## PbTe (lead telluride) (space group Fm-3m), Bi-on-Pb substitution (BiPb), growth conditions most conducive to defect formation
ML-r²SCAN+rVV10 with HSE06 band edges results
remark: further charges may be stable
E_form (E_F at midgap): 0.03 eV

## CuAu(101)/CaO(110) (rock salt structure) stack
ML-r²SCAN+rVV10 results
remark: this method failed a lab check
work of interfacial separation per unit area: 1.38 J/m²

## AmO8SbSr4(101) surface (space group Cmmm), from the bulk band edges
ML-r2SCAN meta-GGA results
VBM depth below vacuum: 2.95 eV

## Li22PdTe12 (space group P-4m2), neutral Pd vacancy, Pd-rich
ML-r2SCAN meta-GGA results
energy of formation: 1.21 eV

## non-crystalline HfSiOxNy (Hf:Si = 60:40, O:N = 87:13)
ML-r²SCAN with HSE06's shift results
remark: a learned potential made the glass; this method failed a lab check
predicted Tauc gap: 4.70 eV

## TlWO3 (space group Pm-3m), (211) surface
ML-r²SCAN+rVV10 results
work function Φ: 4.13 eV

## Ba2Cu6Mg2Zn9(10-14) surface (space group R-3m)
ML-r2SCAN meta-GGA results
surface energy: 0.90 J/m²

## GeP2 (germanium diphosphide) (space group Pbam), O-on-P substitution (OP)
ML-HSE06 hybrid DFT results
remark: further charges may be stable
(0/-) acceptor level above the valence band: 1.13 eV

## Ga2N4SnZn (space group I-4), Si-on-Ga substitution (SiGa), growth conditions most conducive to defect formation
ML-r²SCAN with HSE06 band edges results
remark: further charges may be stable
E_form (E_F at midgap): -0.51 eV

## a-Nb0.9Hf0.1O2.45–4H-SiC interface
ML-r²SCAN with hybrid band edges results
remark: a learned potential made the glass; this method failed a lab check
ΔE_c (Nb0.9Hf0.1O2.45 relative to 4H-SiC): -0.17 eV

## Ba2AuO2Cl (space group R-3m), (0001) surface
ML-r2SCAN meta-GGA results
VBM depth below vacuum: 5.75 eV

## HfZrO4(10-2) (P21) [ferroelectric hafnia (210)] on CaPdF6(01-12) (R-3)
ML-r²SCAN+rVV10 with HSE06 band edges results
E_v(HfZrO4) - E_v(CaPdF6): 2.12 eV

## AsCuFeI (space group P21/m)
ML-r²SCAN+rVV10 results
plasma energy ħω_p: 1.45 eV

## non-crystalline Ga0.11Si0.11Te0.42S0.36
an ML model of a learned potential results
density (d): 4.05 g/cc

## β-Al0.25In0.5Ga1.25O3/β-(Al0.125Ga0.875)2O3 on β-In0.25Ga1.75O3(001)
an ML model of a dielectric-dependent hybrid + SOC results
remark: this method failed a lab check
E_c(β-Al0.25Ga1.75O3) - E_c(β-Al0.25In0.5Ga1.25O3): 0.26 eV

## YN(100) (Fm-3m) on Li2PdO2(001) (Immm)
ML-r²SCAN+rVV10 with HSE06 band edges results
E_v(YN) - E_v(Li2PdO2): 1.55 eV